ML estimates for materials that may not exist

compound; space group; case; method; remark; result
K4BP2F; P-1; -; ML-r2SCAN meta-GGA; -; formation enthalpy -1.1 eV per atom
amorphous W60N20Sc20; -; -; ML-r2SCAN meta-GGA; "a learned potential made the glass; the modulus is about 15% above a fully relaxed glass's"; elastic modulus (E) 187 GPa
Pt (111) on ZnRh2O4 (110); -; -; ML-r2SCAN+rVV10; this method failed a lab check; ideal work of separation 2.4 J m⁻²
glassy 43ZrO2·16.3Al2O3·26.7HfO2·14SiO2; -; -; ML-r2SCAN with HSE06's shift; "a learned potential made the glass; this method failed a lab check"; estimated band gap energy by the Tauc method 5.4 eV
Lu9Ag3Sb16Te12S3; I4/mmm; -; ML-r2SCAN+rVV10; -; formation enthalpy -0.8 eV per atom
SrAl2Sb2O7; R32; Pd substitutional on Sb; ML-HSE06 hybrid DFT; further charges may be stable; (0/+) donor level above the valence band 0.3 eV
La3In–4H-SiC (0001) interface; -; -; ML-r2SCAN with HSE06 band edges; this method failed a lab check; electron injection barrier 1.1 eV
CaMg2Ga6O12; P-6; -; ML-r2SCAN meta-GGA; -; effective mass of electrons 0.3 m0
Ba7HfMg16Ti8O48; P4/mmm; -; ML-r2SCAN meta-GGA; -; static dielectric constant 18
glassy Hf0.65Lu0.35O1.132N0.462; -; -; ML-r2SCAN+rVV10; a learned potential made the glass; elastic modulus (E) 145 GPa
Ti5Si2C3; R-3m; neutral vacancy on the Si sublattice, Si-rich; ML-r2SCAN meta-GGA; -; formation enthalpy 2.0 eV
La2FeCo3Si4 (0 0 1); P-4m2; -; an ML model of the study of adsorption in HSE06+D4 (starting from r2SCAN+rVV10's structures); -; HSE06-D4 Ead of O -2.0 eV
Nd5Nb2O12; C2/m; Nd interstitial migration, ion charge: 3, path: the easiest; ML-r2SCAN on a learned potential's paths; -; migration energy barrier 2.0 eV
BaSi2O5 (100) with a Zr (10-11) overlayer; -; -; ML-r2SCAN+rVV10 with HSE06 band edges; this method failed a lab check; electron injection barrier 0.9 eV
CaZrSb2 (0 1 0); P21/c; -; ML-r2SCAN+rVV10; -; E_surf 0.8 J m⁻²
TlAs2P2F13; I-4; at 300 K; ML-r2SCAN+U; -; lattice thermal conductivity without isotope scattering 0.5 W/mK